Estimates, from a fitted model

Sample: Rb2Mg3(B4O7)4. Known ML-estimated band gap: 6.76 eV.
Lab notebook, p. 12: BaCuSe0.1Te0.9F [P4/nmm, No. 129], ML-estimated E_g = 2.21 electron-volts